Learned estimates of DFT results for real and hypothetical materials (not simulated directly).

ML-r2SCAN with HSE06 band edges run on YSi on O-terminated diamond(001) (remark: this method failed a lab check) finished: electron barrier = 3.5 eV
ML-r2SCAN with HSE06 band edges run on film of PtSi on GaN(101̄0) (remark: this method failed a lab check) finished: electron barrier = 0.8 eV
ML-r2SCAN with HSE06 band edges run on film of Tb on GaN(0001) (remark: this method failed a lab check; 4f levels left out) finished: electron barrier = 1.0 eV
ML-r2SCAN with HSE06 band edges run on VAu2 on ZnO(000-1) (remark: this method failed a lab check) finished: electron barrier = 0.4 eV
ML-r2SCAN with HSE06 band edges run on film of V₂C on Si(001), with segregated Li (remark: this method failed a lab check) finished: electron barrier = 0.4 eV
ML-r2SCAN with HSE06 band edges run on TaSi2 on c-BN(001) (remark: this method failed a lab check) finished: electron barrier = 2.9 eV
ML-r2SCAN with HSE06 band edges run on Nb6C5 on 4H-SiC(0001) (remark: this method failed a lab check) finished: electron barrier = 0.5 eV
ML-r2SCAN with HSE06 band edges run on Pd3P on GaN(000-1) (remark: this method failed a lab check) finished: electron barrier = 1.6 eV
ML-r2SCAN with HSE06 band edges run on film of ZrC on Ga₂AsSb(001) (remark: this method failed a lab check) finished: electron barrier = 0.0 eV
ML-r2SCAN with HSE06 band edges run on film of VSi₂ on AlGaN₂(101̄0) (remark: this method failed a lab check) finished: electron barrier = 1.4 eV
ML-r2SCAN with HSE06 band edges run on ScSb on AlSb(001) (remark: this method failed a lab check) finished: electron barrier = 0.9 eV
ML-r2SCAN with HSE06 band edges run on film of Ni₃Sb on Si(001), with segregated Ba (remark: this method failed a lab check) finished: electron barrier = 0.4 eV